Learned estimates of DFT results (not calculations).

formula & space group & case & method & remark & result \\
\hline
Sb2TeSe2(0001)/LiZnP(110) interface & - & - & ML-r2SCAN+rVV10 & this method failed a lab check & ideal work of separation (W_sep) 0.37 J/m2 \\
tetragonal PdSrGeN & P4/nmm, #129 & - & ML-r²SCAN & - & incompressibility 98 GPa \\
GaN/a-Ta0.9B0.1O2.4 interface & - & - & ML-r2SCAN with hybrid band edges & a learned potential made the glass; this method failed a lab check & conduction band offset ΔEc (positive if lower in GaN) 1.28 eV \\
a-Al2O3-SiO2-SrO (39.4 mol% SiO2 and 9.1 mol% SrO, balance Al2O3) & - & - & ML-HSE06 & a learned potential made the glass & predicted band gap including tail states 5.41 eV \\
monolayer SnS on a CoSi2(111) electrode & - & - & ML-r2SCAN+rVV10 & - & Wad (unrelaxed) 0.79 J/m2 \\
monoclinic Bi2Ti2O7 & C2/m, #12 & (11-1) face & ML-r²SCAN & - & valence band maximum below the vacuum level 6.19 eV \\
rhombohedral SrO2 & R-3, #148 & - & ML-r²SCAN & - & ion-clamped dielectric constant (r²SCAN) 2.92 \\
hexagonal AlNi3YB & P6/mmm, #191 & (10-10) face & ML-r²SCAN & - & specific surface energy 1.88 J/m2 \\
Ti2AgSi & R-3m & (10-14) surface & ML-r²SCAN & - & work function φ 4.08 eV \\
Bi2Te3(0001)/SrMg2Bi2(0001) interface & - & - & ML-r2SCAN+rVV10 & this method failed a lab check & ideal work of separation (W_sep) 0.42 J/m2 \\
Nb3Pb contact to H-terminated diamond(111) & - & - & ML-r²SCAN & - & interfacial energy per unit area (γ_int) 0.21 J/m2 \\
hexagonal Ti & P63/mmc, #194 & copper dissolved at low concentration & ML-r²SCAN & - & impurity solution energy relative to its pure element 0.38 eV \\
BiGaO3–BaxSr1−xHfO3 (x = 0.5) heterointerface, (001) orientation, at the in-plane lattice constant of NdScO3 & - & - & an ML model of a dielectric-dependent hybrid+SOC & this method failed a lab check & valence band offset ΔEv (positive if lower in Ba0.5Sr0.5HfO3) 1.28 eV \\
a-In0.86W0.14OxNy (N/(N+O) = 0.08) & - & - & ML-r2SCAN with HSE06's shift & a learned potential made the glass; this method failed a lab check & predicted Tauc bandgap Eg 2.72 eV \\
orthorhombic ZnBe2SeO2 & Cmc21, #36 & (010) face, from the bulk band edges & ML-r²SCAN & - & valence band maximum below the vacuum level 6.34 eV \\
RhPd2Ag & P4/mmm & - & ML-r²SCAN & - & formation enthalpy 0.05 eV atom⁻¹ \\
Ca3BeON2 & P1 & - & ML-r2SCAN0 & - & low-frequency dielectric constant 11.7 \\
a-Si0.71Ta0.2Y0.09OxNy (N/(N+O) = 0.18) & - & - & an ML model of a learned potential & - & density 3.75 g cm⁻³ \\
VN(100) on Co3O4(100) & - & - & ML-r2SCAN+rVV10 with HSE06 band edges & this method failed a lab check & Ec − EF at the interface 1.33 eV \\
monoclinic Ti3Nd3Te2O16 & Cm, #8 & - & ML-r2SCAN+U & - & modulus of rigidity 61 GPa \\
tetragonal Pt6Fe10C & I4/mmm, #139 & - & ML-r²SCAN & - & predicted energy band gap 0.00 eV \\
fcc Au & - & arsenic dissolved at low concentration & ML-r²SCAN & - & impurity solution energy relative to its pure element 0.94 eV \\
Y3Cu8Rh & R3m & - & ML-r²SCAN & - & unscreened plasma frequency 2.78 eV \\
rhombohedral YLa4Te5 & R-3m, #166 & - & ML-r2SCAN+rVV10 & - & modulus of rigidity 24.5 GPa \\